{"compound": "Y3Ag2Zn", "space_group": "P4/mmm", "method": "ML-r2SCAN", "cohesive energy [eV/atom]": 3.61}
{"compound": "AgCd8Zn3Se12", "space_group": "P1", "method": "ML-r²SCAN+rVV10", "cohesive energy [eV/atom]": 2.75}
{"compound": "Dy3Ni4Si4", "space_group": "Immm", "method": "ML-r2SCAN", "cohesive energy [eV/atom]": 5.38}
{"compound": "CoP3O9", "space_group": "P-1", "method": "ML-r2SCAN", "cohesive energy [eV/atom]": 5.21}
{"compound": "Ba2Li6F3", "space_group": "P-3m1", "method": "ML-r2SCAN", "cohesive energy [eV/atom]": 3.20}
{"compound": "Zr3O4Ge4", "space_group": "Immm", "method": "ML-r2SCAN", "cohesive energy [eV/atom]": 5.94}
{"compound": "AuCoTe4", "space_group": "P2/m", "method": "ML-r2SCAN", "cohesive energy [eV/atom]": 3.02}
{"compound": "La6YNi5", "space_group": "Cmmm", "method": "ML-r2SCAN", "cohesive energy [eV/atom]": 4.40}
{"compound": "Ba3Rh4Ag3", "space_group": "Cmmm", "method": "ML-r2SCAN", "cohesive energy [eV/atom]": 3.77}
{"compound": "Co2Ni3Mo2Ir9", "space_group": "P42/mmc", "method": "ML-r2SCAN", "cohesive energy [eV/atom]": 6.29}
{"compound": "KH", "space_group": "Cmcm", "method": "ML-r²SCAN+rVV10", "cohesive energy [eV/atom]": 1.98}
{"compound": "VFe6Ga5", "space_group": "Cmmm", "method": "ML-r2SCAN", "cohesive energy [eV/atom]": 3.97}
{"compound": "Lu2O2(CeN2)", "space_group": "P-3m1", "method": "ML-r2SCAN", "cohesive energy [eV/atom]": 6.83}
{"compound": "NbV3O10", "space_group": "P42/mnm", "method": "ML-r²SCAN+rVV10", "cohesive energy [eV/atom]": 6.15}
{"compound": "La3Bi3O11", "space_group": "Pn-3", "method": "ML-r2SCAN", "cohesive energy [eV/atom]": 5.18}
{"compound": "NiGe3Te4", "space_group": "Pmc21", "method": "ML-r²SCAN+rVV10", "cohesive energy [eV/atom]": 3.40}